Estimated by a model fitted to DFT

crystal & space group & case & theory & remark & result \\
\hline
cuprite Cu2O & - & nearest-neighbour configuration of an interstitial Mn atom and substitutional Si on the O site & surrogate HSE06 & - & pair binding energy at total charge +1 0.7 eV \\
CuAu-type InGaAs2 & - & potassium interstitial beside silicon in place of one indium atom, an ordered alloy & ML-predicted HSE06 & - & binding energy of the 0 complex -0.3 eV \\
cubic BAs & F-43m & iodine in place of one arsenic atom next to a S_As substitution & surrogate HSE06 & - & association energy for I_As(+2) + S_As(+1) → I_As–S_As(+3) -0.84 eV \\
B1 MgO & - & Sc on the Mg sublattice with a single As atom replacing O as its nearest neighbour & ML-HSE06 & - & binding energy (attraction positive) for As_O(+2) + Sc_Mg(+1) → As_O–Sc_Mg(+3) -0.7 eV \\
wurtzite ZnO & - & As_O-C_Zn complex & ML-estimated HSE06 & - & fixed-charge binding energy for As_O(+3) + C_Zn(+2) → As_O–C_Zn(+5) 0.87 eV \\
h-BN & P63/mmc & complex of Ti at a B site and Y in place of one B atom & ML-HSE06 & - & fixed-charge binding energy (q = +1) 0.79 eV \\
HfZrO4 & Pc & Li occupying one Hf site next to La at a site normally held by Hf, an ordered alloy & ML-estimated HSE06 & shallow levels aren't counted & transition level above valence band (+1/0) 0.57 eV \\
monoclinic HfO2 & P21/c & nearest-neighbor pair of Ta substituting for Hf and substitutional Li on the Hf sublattice & surrogate HSE06 & shallow levels aren't counted & +2/+1 thermodynamic level below the CBM 5.23 eV \\
bulk 2H-WSe2 & - & 1NN complex of Fe at a site normally held by W with Si at a site normally held by W & estimated HSE06 & - & E_B (neutral) 0.1 eV \\
4H-SiC & P63mc & nearest-neighbor pair of a Mn atom at an interstitial site and Be in place of one Si atom & ML-HSE06 & - & binding energy, neutral complex from neutral partners 4.92 eV \\
crystalline InGaZnO4, with Ga and Zn ordered in rows & - & Ga on the Zn site paired with Se in place of one O atom & ML-predicted HSE06 & - & binding energy, neutral complex from neutral partners 0.07 eV \\
wurtzite GaN & - & vacant Ga site beside Mo replacing a Ga atom & ML-predicted HSE06 & - & complex binding energy for total charge +1 2.41 eV \\
SiGe, ordered as zinc blende (the real alloy is random) & - & H_Ge-In_Ge pair & surrogate HSE06 & - & charge-conserving binding energy for H_Ge(-1) + In_Ge(-1) → H_Ge–In_Ge(-2) 0.34 eV \\
zinc-blende CdTe & - & O_Te–V_Te pair carrying total charge +2 & ML-estimated r2SCAN & - & kinetic barrier to long-range diffusion 1.44 eV \\
zinc-blende ZnSe & F-43m & complex of Ba in place of one Zn atom and N substituting for Se & ML-estimated HSE06 & - & binding energy of the complex formed via Ba_Zn(0) + N_Se(-1) → Ba_Zn–N_Se(-1) 0.44 eV \\
Si2N2O & Cmc21 & Y_Si-Y_Si complex & ML-HSE06 & shallow levels aren't counted & E(+2/+1) − E_VBM 0.12 eV \\
zinc-blende InP & - & Hf on the In site next to a Cl interstitial & ML-estimated HSE06 & shallow levels aren't counted & +2/0 ionization level above the VBM 0.53 eV \\
wurtzite BeO & - & mobile interstitial Cu in the +2 charge state & ML-estimated r2SCAN & - & long-range migration barrier 0.88 eV \\
bixbyite Y2O3 & - & one K atom in an interstitial position adjacent to one Mg atom in place of a host Y atom & estimated HSE06 & - & neutral complex dissociation energy 5.31 eV \\
bixbyite In2O3 & Ia-3 & Sc_In-Mn_i pair & estimated HSE06 & - & binding energy for Sc_In(0) + Mn_i(+1) → Sc_In–Mn_i(+1) 0.29 eV \\
diamond cubic Si & Fd-3m & vacancy of Si next to interstitial vanadium (V, which isn't a vacancy) & ML-HSE06 hybrid DFT & - & E$_{bind}$ (isolated defects minus complex) for $\mathrm{V_{Si}}$′ + $\mathrm{vanadium_{i}}^{×}$ ⇌ ($\mathrm{V_{Si}}$–$\mathrm{vanadium_{i}}$)′ 3.01 eV \\
hafnon, HfSiO4 & - & Al atom occupying a Si site next to Re on the Hf site & estimated HSE06 & - & binding energy (positive if they attract) (Fermi level at the conduction band's bottom) -1.28 eV \\
zinc-blende GaSb & - & Mg occupying one Ga site and the Ag-on-Ga substitution on neighbouring sites & ML-estimated HSE06 & - & stabilization energy of the pair in Ag_Ga(-1) + Mg_Ga(-1) → Ag_Ga–Mg_Ga(-2) -0.15 eV \\
wurtzite AlN & P63mc & complex of Li replacing an Al atom and a K atom at an interstitial site & ML-estimated HSE06 & - & neutral complex dissociation energy 5.9 eV \\